Surrogate-model predictions

wurtzite GaN (P63mc), complex of Ba replacing a Ga atom and a Co_i interstitial / estimated HSE06 / binding energy with the Fermi level at the valence band's top 0.45 eV
monoclinic HfO2, complex of lithium substituting for hafnium and a nickel atom at an interstitial site / estimated HSE06 / binding energy at E_F = the conduction band's bottom 0.69 eV
4H-SiC, Co on the C site paired with Ga on the Si site / ML-predicted HSE06 / association energy for Co_C(+1) + Ga_Si(-1) → Co_C–Ga_Si(0) 1.07 eV
wurtzite ZnO, Cu_Zn-Re_Zn pair / ML-estimated HSE06 / energy gain upon Cu_Zn(0) + Re_Zn(+1) → Cu_Zn–Re_Zn(+1) 0.44 eV
diamond cubic Si (Fd-3m), C atom at an interstitial site paired with a Li interstitial / ML-estimated HSE06 / energy released by the reaction C_i(-1) + Li_i(+1) + e⁻ → C_i–Li_i(-1) 1.3 eV
Hf0.5Zr0.5O2 in hafnia's polar orthorhombic form, with Hf and Zr in alternate (001) planes, complex of substitutional Ga on the O site and interstitial Na at nearest-neighbour separation / estimated HSE06 / energy lowering upon pairing, Ga_O(+5) + Na_i(+1) → Ga_O–Na_i(+6) -0.4 eV
zinc-blende InP (F-43m), nearest-neighbour pair of substitutional Hf on the In site and Sn occupying one In site / ML-HSE06 / binding energy when E_F lies at mid-gap -0.29 eV
monoclinic ZrO2, substitutional Lu on the Zr site as a nearest neighbour of the N_O substitutional defect / ML-HSE06 / binding energy (positive if they attract) (Lu_Zr(-1) + N_O(-1) → Lu_Zr–N_O(-2)) -0.35 eV
bixbyite In2O3, Cu on In's site next to Si on O's site / ML-predicted HSE06 / binding energy associated with Cu_In(-1) + Si_O(+6) → Cu_In–Si_O(+5) 4.35 eV